- Sc4CuAlSi4 (No. 83), neutral Sc vacancy, scandium chemical potential at its upper limit: ML-r²SCAN E_form 3.40 eV
- Ta3Nb2Cu11O18 (No. 148), neutral Ta vacancy, tantalum chemical potential at its upper limit: ML-r²SCAN E_form 8.22 eV